Estimates, from a fitted model

Table. ML-estimated band gap energy [eV].
K9Hg0.05Bi12.95S24: 1.34
F6IrPb: 2.00
BaCs2PtO4 (I-42m, #121): 1.90
Zn1.1Cu1.95Sn0.96Te0.7Se3.3: 0.98
Cs2SnBeS4: 3.22
In2CN2Cl2: 3.38
Ga2SnGeSe0.24S5.76 (Fdd2, #43): 2.12
RuS1.9305As0.0195: 1.40
Fe0.25In0.75Sb: 0.30
La0.86Y0.14H3: 2.04
Ag1.16Na1.84YCl6: 4.63
AgAuSe0.2S1.8 (C2/m, #12): 0.97
Cs(SnSe2)2: 1.63
K3Ta2SeS11: 2.09
Li3CoBr2Cl3: 3.60
NdSe0.95S0.05F: 2.28
Sr3Al0.8Ga0.2As3 (Cmce, #64): 1.25
Cs2LiY0.5N0.5Cl6: 3.60
Gd2TiCuO6: 1.95
RbAsS2: 2.41
Cu2.07Zn1.06Sn0.516Pb0.344Si0.1Se4: 1.14
K0.5Rb0.5BiGeSe4: 1.43
Zn0.99Ga0.01O: 3.30
Cd0.62Zn0.38O: 2.84
TbSc0.2Y0.8O3: 5.29
RbY(SO3)2: 5.79
CsCd4Br6Cl3: 4.07
RbMgBr3: 6.33
Al2.1Ga0.9Si0.0003As3: 2.18
CaIn0.15Lu1.85O4: 5.24
Ca0.1Ba0.9MnSbF (P4/nmm): 1.05
Rb2KScCl6: 5.34